A fitted model's guesses for materials that may not exist (not calculations).

compound  space group  system  functional  remark  result
AlCu₂InS₃Se  P1  Cd_In  an ML model of the study of a defect (r2SCAN, against HSE06's band edges)  further charges may be stable  E_f(defect) at E_F = (E_V + E_C)/2 for the most favorable chemical potentials 0.1 eV
BiS₂ (bismuth disulfide)  C2/m  Cl_S, defect formation energy minimized over growth conditions  ML-r2SCAN+rVV10 with HSE06 band edges  further charges may be stable  formation energy (E_F = E_g/2) 0.6 eV